Estimates from a network trained on simulations for materials that may not exist (not first-principles results)

At the ML-DD-RSH-CAM level, Sn-site Mn in Cs4Na2Mg2SnTeS8 (Amm2, no. 38) (remark: further charges may be stable) shows an E(0/-) - E_VBM of 1.27 eV.